Approximate values from a learned model for possibly hypothetical materials (not simulated directly).

monoclinic Ag<sub>2</sub>MgF<sub>8</sub> (space group P2<sub>1</sub>/c, No. 14)
functional: ML-r2SCAN+U+rVV10
compression modulus: 36.5 GPa